Estimates, from a fitted model

ML-estimated high-frequency relative permittivity:
Si₀.₀₆Sn₀.₉₄Se 16
Al₀.₃₅In₀.₆₅N 5.4
Fe₀.₄₂As₁.₆Pt₀.₄Se₄ (C2/m) 14
V₂S₂O₉ 3.4
TmCu₂BPd₂O₇ 5.6
BaCe₂PdS₅ 7.3
Ca2PIO4 3.2
Al₀.₅In₀.₅N 5.1
CuH2 6.5
Ge₃NiTa₂O₉ 4.7
La₂MgMnO₆ 4.9
Br₅Cs₃Pd 2.9
Sr₂PN₂ 5.9
Hg₂C₂Cl₂O 3.8